Predictions of a model fitted to DFT for materials that may not exist (not simulated directly):

La2ZrVS6 (Fm-3m, No. 225) / ML-DFT (r2SCAN) / interband part of Im ε(ω) at a photon energy of 0.75 eV 3.80
Zr2VB6 (P6/mmm, No. 191) / ML-DFT (r2SCAN) / interband part of Im ε(ω) at a photon energy of 0.75 eV 35.9
Ni4RuAg (P4/mmm) / ML-DFT (r2SCAN) / interband part of Im ε(ω) at a photon energy of 0.75 eV 85
Ti2Co2Pd (P4/mbm) / ML-DFT (r2SCAN) / interband part of Im ε(ω) at a photon energy of 0.75 eV 51
NaYV2O6 (Pmc21, No. 26) / ML-DFT (r2SCAN) / interband part of Im ε(ω) at a photon energy of 0.75 eV 3.61
CuSn4 (Ccce) / ML-DFT (r2SCAN) / interband part of Im ε(ω) at a photon energy of 0.75 eV 98
SrRh2Ca (R-3m) / ML-DFT (r2SCAN) / interband part of Im ε(ω) at a photon energy of 0.75 eV 29.7
LaAl12Ag2Pd2Br4 (Im-3m, No. 229) / ML-DFT (r2SCAN) / interband part of Im ε(ω) at a photon energy of 0.75 eV 21.9